Surrogate-model predictions

Formula	Symmetry	Case	Theory	Remark	Result
monoclinic ordered Hf0.5Zr0.5O2	Pc	pair made of substitutional Na on the Hf site and substitutional Na on the Hf site (Na_Hf–Na_Hf), ordered mixed crystal	estimated hybrid DFT (HSE06)	-	pairing energy (> 0 is attractive) for neutral pair from neutral constituents 1.23 eV
monoclinic HfO2	P21/c	P on O's site next to a vacancy of O	ML-hybrid DFT (HSE06)	shallow levels aren't counted	transition level ε(+3/+1) measured from the VBM 2.04 eV
zinc-blende InP	-	pair made of a Cl interstitial and P on the In site (Cl_i–P_In)	ML-predicted hybrid DFT (HSE06)	shallow levels aren't counted	transition level ε(+2/+1) measured from the VBM 0.18 eV
4H-CSi	P63mc	Co interstitial migration, 2+ charge state	estimated DFT (r2SCAN)	-	migration barrier 2.4 eV
diamond cubic Si	Fd-3m	interstitial C next to interstitial Si	estimated hybrid DFT (HSE06)	shallow levels aren't counted	transition level ε(+1/0) measured from the VBM 0.57 eV
monoclinic Ga2O3	-	pair made of a K interstitial and substitutional Mg on the Ga site (K_i–Mg_Ga)	ML-hybrid DFT (HSE06)	-	pairing energy (> 0 is attractive) for neutral pair from neutral constituents 4.07 eV
C	Fd-3m	Mg on C's site next to Te on C's site	surrogate hybrid DFT (HSE06)	-	pairing energy (> 0 is attractive) for Mg_C[-2] + Te_C[+1] ⇌ (Mg_C-Te_C)[-1] 3.99 eV
wurtzite AlN	P63mc	As on N's site next to Sn on Al's site	estimated hybrid DFT (HSE06)	-	pairing energy (> 0 is attractive) for neutral pair from neutral constituents 0.58 eV
anatase O2Ti	I41/amd	Zn–vacancy pair moving on the Ti sublattice, 6- charge state	ML-DFT (r2SCAN)	-	migration barrier 2.07 eV
zinc-blende CdTe	F-43m	Y on Cd's site next to interstitial K	estimated hybrid DFT (HSE06)	-	pairing energy (> 0 is attractive) for Fermi level at the valence band maximum -0.26 eV
zircon-type HfO4Si	I41/amd	Lu interstitial migration, 3+ charge state	estimated hybrid DFT (HSE06)	-	migration barrier 1.34 eV
hexagonal GaN	-	pair made of a H interstitial and a Fe interstitial (H_i–Fe_i)	ML-hybrid DFT (HSE06)	shallow levels aren't counted	transition level ε(+1/0) measured down from the CBM 0.84 eV